crystal & symmetry & functional & absorption cross section per unit volume of a small sphere in water from 400 to 700 nm [μm²/μm³] \\
\hline
rhombohedral Mn$_5$Al$_4$Ag$_5$Pd$_8$Pt & R$\bar{3}$m & ML-r2SCAN meta-GGA & 24 \\
Ba2Mg12Al5 & R-3m & ML-r2SCAN meta-GGA & 10 \\